Si0.28125Ge0.71875/Si0.90625Sn0.09375 on GaAs(001)
functional: ML-HSE06+SOC
remark: this method failed a lab check
ΔE_c (second layer relative to the first layer): -0.43 eV

junction between Cd0.125Zn0.875Se and Al0.5In0.5P on InP(001)
functional: ML-HSE06+SOC
remark: this method failed a lab check
ΔE_c (second layer relative to the first layer): 0.18 eV

In0.125Ga0.875Sb/In0.0625Al0.9375As on GaAs(001)
functional: ML-HSE06+SOC
remark: this method failed a lab check
ΔE_c (second layer relative to the first layer): 0.06 eV

junction between Al0.625Ga0.375As0.3125P0.6875 and In0.1875Ga0.8125As0.75Sb0.25 on GaAs(001)
functional: ML-HSE06+SOC
remark: this method failed a lab check
ΔE_c (second layer relative to the first layer): -0.09 eV

junction between Ga0.25Al0.75As and GaSb on GaSb(001)
functional: ML-HSE06+SOC
remark: this method failed a lab check
ΔE_c (second layer relative to the first layer): 0.21 eV

junction between Mg0.3125Cd0.6875S and Ga0.375In0.625As on InP(001)
functional: ML-HSE06+SOC
remark: this method failed a lab check
ΔE_c (second layer relative to the first layer): -0.46 eV

In0.625Al0.375As0.875Sb0.125/In0.9375Al0.0625As0.8125P0.1875 on InAs(110)
functional: ML-HSE06+SOC
remark: this method failed a lab check
ΔE_c (second layer relative to the first layer): -0.26 eV

junction between Ga0.8125Al0.1875N and Al0.6875In0.3125N on AlN(0001)
functional: ML-HSE06+SOC
remark: this method failed a lab check
ΔE_c (second layer relative to the first layer): -0.55 eV

junction between Ge0.21875Si0.78125 and Ge0.40625Si0.59375 on Ge(110)
functional: ML-HSE06+SOC
remark: this method failed a lab check
ΔE_c (second layer relative to the first layer): 0.12 eV

CdS/In0.625Al0.1875Ga0.1875As on CdS(001)
functional: ML-HSE06+SOC
remark: this method failed a lab check
ΔE_c (second layer relative to the first layer): 0.11 eV

GaAs/Al0.8125Ga0.1875As0.8125P0.1875 on In0.125Al0.875As(001)
functional: ML-HSE06+SOC
remark: this method failed a lab check
ΔE_c (second layer relative to the first layer): 0.17 eV

junction between Si0.75Ge0.21875Sn0.03125 and Sn0.125Si0.875 on Si(001)
functional: ML-HSE06+SOC
remark: this method failed a lab check
ΔE_c (second layer relative to the first layer): -0.09 eV

junction between Cd0.8125Zn0.1875Se and Al0.375In0.625As on InP(001)
functional: ML-HSE06+SOC
remark: this method failed a lab check
ΔE_c (second layer relative to the first layer): 0.34 eV

junction between Al0.5In0.5As and In0.625Ga0.375As0.875Sb0.125 on GaAs(001)
functional: ML-HSE06+SOC
remark: this method failed a lab check
ΔE_c (second layer relative to the first layer): -0.58 eV

junction between Ga0.9375In0.0625As and In0.3125Al0.5625Ga0.125P on AlP(001)
functional: ML-HSE06+SOC
remark: this method failed a lab check
ΔE_c (second layer relative to the first layer): -0.20 eV

junction between InAs and In0.25Al0.0625Ga0.6875As on GaAs(001)
functional: ML-HSE06+SOC
remark: this method failed a lab check
ΔE_c (second layer relative to the first layer): 0.43 eV

junction between Al0.75In0.25N and Ga0.8125In0.1875N on GaN(10−10)
functional: ML-HSE06+SOC
remark: this method failed a lab check
ΔE_c (second layer relative to the first layer): -0.52 eV

junction between Ge and GaP0.4375As0.5625 on AlP(001)
functional: ML-HSE06+SOC
remark: this method failed a lab check
ΔE_c (second layer relative to the first layer): 0.22 eV

In0.25Ga0.75P/Al0.6875Ga0.3125As0.875P0.125 on GaAs(001)
functional: ML-HSE06+SOC
remark: this method failed a lab check
ΔE_c (second layer relative to the first layer): -0.02 eV

GaP0.8125Sb0.1875/GaAs0.3125P0.6875 on ZnSe(001)
functional: ML-HSE06+SOC
remark: this method failed a lab check
ΔE_c (second layer relative to the first layer): 0.01 eV

junction between Ga0.5625Al0.4375N and Zn0.8125Mg0.1875O on In0.3125Al0.6875N(0001)
functional: ML-HSE06+SOC
remark: this method failed a lab check
ΔE_c (second layer relative to the first layer): -0.56 eV

Hg0.3125Zn0.6875Se0.875Te0.125/CdS0.0625Se0.9375 on Hg0.25Mg0.75Se(110)
functional: ML-HSE06+SOC
remark: this method failed a lab check
ΔE_c (second layer relative to the first layer): 0.11 eV

In0.125Al0.875P/GaAs0.5625P0.4375 on AlP(001)
functional: ML-HSE06+SOC
remark: this method failed a lab check
ΔE_c (second layer relative to the first layer): 0.55 eV

junction between Ge0.6875Si0.3125 and ZnSe0.5625S0.4375 on Ge(001)
functional: ML-HSE06+SOC
remark: this method failed a lab check
ΔE_c (second layer relative to the first layer): 0.09 eV

junction between Ga0.625In0.375As and Ga0.625In0.375P on GaAs(001)
functional: ML-HSE06+SOC
remark: this method failed a lab check
ΔE_c (second layer relative to the first layer): 0.56 eV

junction between Ga0.625Al0.375Sb and Zn0.125Mg0.875S0.3125Se0.6875 on InP(001)
functional: ML-HSE06+SOC
remark: this method failed a lab check
ΔE_c (second layer relative to the first layer): -0.11 eV

junction between GaAs and In0.125Al0.4375Ga0.4375As on In0.375Ga0.625As(001)
functional: ML-HSE06+SOC
remark: this method failed a lab check
ΔE_c (second layer relative to the first layer): 0.33 eV

junction between Ge and Ge on Ge0.96875Sn0.03125(001)
functional: ML-HSE06+SOC
remark: this method failed a lab check
ΔE_c (second layer relative to the first layer): 0.00 eV

junction between CdSe and InAs on GaSb(001)
functional: ML-HSE06+SOC
remark: this method failed a lab check
ΔE_c (second layer relative to the first layer): -0.31 eV

junction between In0.0625Ga0.9375As0.625P0.375 and Sn0.09375Ge0.90625 on GaAs(001)
functional: ML-HSE06+SOC
remark: this method failed a lab check
ΔE_c (second layer relative to the first layer): -0.22 eV

junction between Al0.25In0.75As and In0.75Al0.25As0.75Sb0.25 on In0.375Al0.625As(001)
functional: ML-HSE06+SOC
remark: this method failed a lab check
ΔE_c (second layer relative to the first layer): 0.07 eV

junction between Al0.25Ga0.75As0.8125P0.1875 and In0.0625Al0.9375P0.5625Sb0.4375 on GaAs(001)
functional: ML-HSE06+SOC
remark: this method failed a lab check
ΔE_c (second layer relative to the first layer): -0.30 eV